crystal  theory  remark  n-type barrier height [eV]
monolayer BiOBr on VTe2  ML-r²SCAN+rVV10 with HSE06 band edges  this method failed a lab check  -0.01